{"formula": "a-GeSiSeS (atomic ratio Ge:Si:Se:S = 24:10:49:17)", "xc": "an ML model of a learned potential", "specific mass [g/cc]": 3.42}
{"formula": "a-SiAsSbTe (atomic ratio Si:As:Sb:Te = 8:17:20:55)", "xc": "an ML model of a learned potential", "specific mass [g/cc]": 5.44}
{"formula": "amorphous Si69Ti31 oxide", "xc": "an ML model of a learned potential", "specific mass [g/cc]": 2.55}
{"formula": "a-SiAsSbSe (atomic ratio Si:As:Sb:Se = 55:22:9:14)", "xc": "an ML model of a learned potential", "specific mass [g/cc]": 3.92}
{"formula": "amorphous As14Te86", "xc": "an ML model of a learned potential", "specific mass [g/cc]": 5.75}
{"formula": "a-Si–Al–O–N (28.2 at.% Si, 10.4 at.% Al, 39.9 at.% O and 21.5 at.% N)", "xc": "an ML model of a learned potential", "specific mass [g/cc]": 2.69}
{"formula": "a-GeSiSe (atomic ratio Ge:Si:Se = 17:8:75)", "xc": "an ML model of a learned potential", "specific mass [g/cc]": 3.70}
{"formula": "a-Si–Mg–O–N (31.3 at.% Si, 8.3 at.% Mg, 39.2 at.% O and 21.1 at.% N)", "xc": "an ML model of a learned potential", "specific mass [g/cc]": 2.66}
{"formula": "a-GaGeTeS (atomic ratio Ga:Ge:Te:S = 19:17:54:10)", "xc": "an ML model of a learned potential", "specific mass [g/cc]": 5.05}
{"formula": "amorphous Sb55Al43La2 oxide", "xc": "an ML model of a learned potential", "specific mass [g/cc]": 4.10}
{"formula": "amorphous As44Ge8Te41Se7", "xc": "an ML model of a learned potential", "specific mass [g/cc]": 5.06}
{"formula": "a-SiSbSeS (atomic ratio Si:Sb:Se:S = 20:20:35:25)", "xc": "an ML model of a learned potential", "specific mass [g/cc]": 3.44}
{"formula": "amorphous Ga85Sc15 oxynitride with 26% N", "xc": "an ML model of a learned potential", "specific mass [g/cc]": 4.33}
{"formula": "amorphous As oxynitride with 28% N", "xc": "an ML model of a learned potential", "specific mass [g/cc]": 3.96}
{"formula": "amorphous Al56Si27Sc17 oxide", "xc": "an ML model of a learned potential", "specific mass [g/cc]": 2.84}
{"formula": "amorphous As22Si15S63", "xc": "an ML model of a learned potential", "specific mass [g/cc]": 2.29}
{"formula": "amorphous Si67Ti33 oxynitride with 7% N", "xc": "an ML model of a learned potential", "specific mass [g/cc]": 2.68}
{"formula": "a-GeSbSeS (atomic ratio Ge:Sb:Se:S = 39:16:19:26)", "xc": "an ML model of a learned potential", "specific mass [g/cc]": 4.37}
{"formula": "a-GeSiS (atomic ratio Ge:Si:S = 42:11:47)", "xc": "an ML model of a learned potential", "specific mass [g/cc]": 3.13}
{"formula": "a-GeSbSeS (atomic ratio Ge:Sb:Se:S = 17:9:42:32)", "xc": "an ML model of a learned potential", "specific mass [g/cc]": 3.63}
{"formula": "a-GeAsS (atomic ratio Ge:As:S = 8:45:47)", "xc": "an ML model of a learned potential", "specific mass [g/cc]": 3.25}
{"formula": "a-SiSe (atomic ratio Si:Se = 43:57)", "xc": "an ML model of a learned potential", "specific mass [g/cc]": 3.10}
{"formula": "a-Si–Mg–La–O–N (25.7 at.% Si, 10.3 at.% Mg, 5.4 at.% La, 36.3 at.% O and 22.3 at.% N)", "xc": "an ML model of a learned potential", "specific mass [g/cc]": 3.42}
{"formula": "a-Ti23Ta5.5Si3.9O67.6", "xc": "an ML model of a learned potential", "specific mass [g/cc]": 4.58}